Surrogate-model predictions for known or invented materials:

ML-r²SCAN run on hexagonal CsIr₃O₆ (space group #176) finished: formation energy = -0.94 eV per atom
ML-HSE run on hexagonal Y₂Sc₃Cl₁₅ (space group #176) finished: electronic permittivity = 3.00
ML-r²SCAN run on orthorhombic Tb₂NiV (space group #38) (remark: 4f levels left out) finished: predicted band gap = 0.00 eV
ML-r²SCAN run on cubic La₃AlN₄ (space group #215), one aluminum and one lanthanum atom with their lattice sites swapped, charge: 0 finished: energy to exchange two nearby atoms = 2.31 eV
ML-r2SCAN with HSE06 band edges run on trigonal carborundum (space group #156), P_{Si} defect, growth conditions giving the lowest defect formation energy (remark: further charges may be stable) finished: formation energy with Fermi level in mid gap = -0.09 eV
ML-r2SCAN+rVV10 with HSE06 band edges run on KN₃(112)/ferroelectric orthorhombic HfO₂(110) interface finished: valence offset (film less substrate) = 0.42 eV
ML-r²SCAN run on Sc (space group P63/mmc), dilute Sn solute finished: heat of solution from its element = -1.77 eV
ML-r²SCAN run on triclinic Nd₂TcBiRuWO₁₂ (space group #2), (001) face (remark: 4f levels left out) finished: ionization potential = 4.54 eV
ML-r²SCAN run on amorphous SiO2/HfO2 with an oxide layer of 75% Ce and 25% Gd (remark: a learned potential made the glass; this method failed a lab check; the HfO2 is largely crystalline) finished: threshold shift = -0.478 V
ML-r2SCAN+U and HSE06 run on monoclinic Sr₂FeAsO₆ (space group #14) finished: electronic permittivity = 4.45
ML-r²SCAN run on tetragonal rubidium indium selenide (space group #122), (110) face finished: surface energy = 0.31 J/m²
ML-r²SCAN run on Ni2P on c-BN(001) finished: interface energy = 4.03 J/m²